Q: What does ML-r2SCAN+rVV10 give for non-crystalline HfZrON (33.8 at.% Hf, 4.6 at.% Zr, 30.8 at.% O and 30.8 at.% N) (remark: a learned potential made the glass)?
A: The mass density (ρ) is 9.58 g/cc.

Task: estimate the ML-r2SCAN result for hafnium in copper at 500 K.
Answer: free energy of grain boundary segregation -0.86 eV

Q: What does ML-r2SCAN give for cubic Sc2PtIn intermetallic in Fm-3m, No. 225?
A: The predicted energy gap is 0.00 eV.

Q: What does ML-r2SCAN give for monoclinic Sr3Au4Te2 (strontium gold telluride) in C2/m, No. 12?
A: The modulus of rigidity is 21.1 GPa.

Task: estimate the ML-r2SCAN result for Al/Ta site exchange in hexagonal Ta2Al intermetallic in P-62m, No. 189 (charge: 0).
Answer: swap energy ΔE_swap for two nearby atoms 1.51 eV

Q: What does ML-r2SCAN+rVV10 give for monolayer SnSe2 on Ta(110)?
A: The ideal work of separation (unrelaxed) is 6.90 J/m2.

Task: estimate the ML-r2SCAN result for monoclinic RbLaSiSe4 in P2_1, No. 4 (remark: without LO-TO splitting).
Answer: ω_max(Γ) 453 cm^-1

Q: What does ML-r2SCAN+rVV10 give for the (110) face of tetragonal BeSnAs2 (beryllium tin arsenide) in I-42d, No. 122?
A: The ionisation energy is 5.22 eV.

Task: estimate the ML-r2SCAN and r2SCAN+rVV10 result for monoclinic Cs2Au2Se3 (cesium gold selenide) in C2/c, No. 15.
Answer: static dielectric constant κ 8.0

Q: What does ML-r2SCAN give for Rh2RuTe6 in Pbca?
A: The average linear thermal expansion coefficient at room temperature is 9.3 ppm/K.

Q: What does ML-r2SCAN give for Y6TeAsAuSe3 in R-3?
A: The plasma frequency is 2.22 eV.

Task: estimate the ML-r2SCAN+rVV10 result for tetragonal AgGa2AsSe2 in I-4m2, No. 119 (300 K).
Answer: lattice thermal conductivity without isotope scattering 1.68 W/m-K

Task: estimate the ML-r2SCAN with HSE06 band edges result for a Ba-on-Mg antisite (BaMg) in tetragonal BaMgSbF in P4/nmm, No. 129 (under the most favorable growth conditions for the defect) (remark: further charges may be stable).
Answer: defect formation enthalpy with the Fermi energy at midgap 2.30 eV

Q: What does ML-r2SCAN give for the (001) face of melilite-type Sr2MgGe2O7 (from the bulk band edges)?
A: The ionisation energy is 3.72 eV.

Task: estimate the ML-r2SCAN result for trigonal Ti2AgC (titanium silver carbide) in P-3m1, No. 164.
Answer: formation energy from the elements -0.54 eV/atom

Q: What does ML-r2SCAN give for GaTa on amorphous Al2O3 (remark: a learned potential made the glass)?
A: The work of separation W_sep without relaxation is 0.91 J/m2.

Task: estimate the ML-r2SCAN with HSE06 band edges result for a vacant S site (VS) in orthorhombic RaCuGa2S4 (radium copper gallium sulfide) in Ima2, No. 46 (under the most favorable growth conditions for the defect) (remark: further charges may be stable).
Answer: defect formation enthalpy with the Fermi energy at midgap 1.36 eV

Task: estimate the ML-r2SCAN+rVV10 result for monoclinic K2LaPuS4 (potassium lanthanum plutonium sulfide) in P2/m, No. 10.
Answer: predicted energy gap 0.77 eV

Task: estimate the ML-r2SCAN+rVV10 result for trigonal ScYS3 (scandium yttrium sulfide) in P-3m1, No. 164 (temperature: 300).
Answer: direction-averaged phonon thermal conductivity of the isotopically pure crystal at room temperature from the Boltzmann transport equation with r2SCAN 6.2 W/m-K

Q: What does ML-r2SCAN with HSE06's shift give for amorphous As23Sb5Te72 (remark: a learned potential made the glass; this method failed a lab check)?
A: The predicted optical band gap Eg from the Tauc plot is 0.60 eV.

Task: estimate the ML-r2SCAN result for YMg5Ga in P4/mmm.
Answer: modulus of rigidity 29.3 GPa

Q: What does ML-r2SCAN give for non-crystalline hafnium lead lanthanum oxide (Pb/(Hf+Pb+La) = 0.29, La/(Hf+Pb+La) = 0.27) (remark: a learned potential made the glass)?
A: The εs is 22.1.

Q: What does ML-r2SCAN+rVV10 with HSE06 band edges give for the Pm-3m K3OI(100)/Ibam SiS2(010) heterointerface, lattice match 2?
A: The valence band offset Ev(K3OI) − Ev(SiS2) is 2.84 eV.

Task: estimate the ML-r2SCAN result for trigonal Gd4Ta3CdFe6Ru4 in P-3m1, No. 164.
Answer: room-temperature resistivity 53 μΩ·cm

Task: estimate the ML-r2SCAN result for non-crystalline indium silicon tungsten magnesium oxide (Si/(In+Si+W+Mg) = 0.18, W/(In+Si+W+Mg) = 0.08, Mg/(In+Si+W+Mg) = 0.07) (remark: a learned potential made the glass).
Answer: εs 13.7

Q: What does ML-HSE06 give for triclinic AlPO3S in P1, No. 1?
A: The high-frequency dielectric constant is 2.65.

Q: What does ML-r2SCAN give for YIr on CdSe(0001)?
A: The interfacial energy γ is -0.82 J/m2.

Q: What does an ML model of a dielectric-dependent hybrid + SOC give for β-AlGaO3/β-Al0.25In0.25Ga1.5O3 on β-Al0.25In0.5Ga1.25O3(−201) (remark: this method failed a lab check)?
A: The valence band offset Ev(β-AlGaO3) − Ev(β-Al0.25In0.25Ga1.5O3) is -0.18 eV.

Q: What does ML-HSE06 give for the (101) surface of RbReO4 in Pnma (from the bulk band edges)?
A: The ionisation energy is 8.00 eV.

Task: estimate the ML-r2SCAN result for the (21-37) face of rhombohedral V2W3Mo2 intermetallic in R-3m, No. 166.
Answer: work function 4.06 eV

Task: estimate the ML-PBEsol result for orthorhombic Ti6ON2 in Pnnm, No. 58.
Answer: room-temperature resistivity 64 μΩ·cm

Q: What does ML-HSEsol give for trigonal RbMnAtO6 in P312, No. 149?
A: The predicted energy gap is 2.69 eV.